Machine-learning estimates, not calculations

At the ML-predicted HSE06 level, the first-neighbour pair formed by a vacancy left by a missing P atom and the As_In substitutional defect in zinc-blende InP shows a defect-pair binding energy for As_In(+2) + v_P(+1) → As_In–v_P(+3) of 0.14 eV. According to estimated HSE06, a complex of an interstitial Cr atom and an interstitial vanadium atom in o-hafnia (Pca21, orthorhombic) (remark: shallow levels aren't counted) has a trap level E_t − E_v (2−/3−) of 5.5 eV. At the estimated HSE06 level, the Sn_Ga-N_i complex in β-Ga2O3 (remark: shallow levels aren't counted) shows a transition level above valence band (+1/0) of 2.21 eV. At the estimated HSE06 level, a single Se atom replacing As paired with interstitial Fe at nearest-neighbour distance in zinc-blende BAs shows a binding energy of the pair in charge state +1 of 0.22 eV.